- monolayer HfSe2 on Co(0001): ML-r²SCAN+rVV10 with HSE06 band edges (remark: this method failed a lab check) E_c − E_F at the interface 0.20 eV